Rough figures, taken from calculations and perturbed at random.

Density functional theory with approximate HSE puts the 3D migration energy barrier Em for diffusion of interstitial As in rhombohedral LaAlO₃ (R3̄c, triply positive) (remark: At the highest saddle the closed shell isn't the lowest electronic state) at 2.5 eV.
Applied to the Pcca BiGaO₃(001)/F4̄3m SiC(110) heterojunction, approximate r2SCAN+rVV10 with HSE06 band edges gives the valence band offset (BiGaO₃ relative to SiC) as -0.75 eV.
What does approximate PBE0 give for the metastable charge-state transition level (-/2-) referenced to the VBM of O vacancy in α-Al2O3 (R-3c)? about 8.34 eV.
In the approximate r2SCAN+rVV10 with HSE06 band edges description of F4̄3m AlP(110) covered by P4/mmm TiAl(110) (remark: this method failed a lab check: a barrier's change between two metals on one substrate), the hole Schottky barrier is about 2.1 eV.
